Machine-learning estimates, not calculations

According to surrogate r2SCAN+rVV10, a film of Im-3m W (100) on C2/m TaAs2 (20-1) has a work of separation of 3.9 J/m².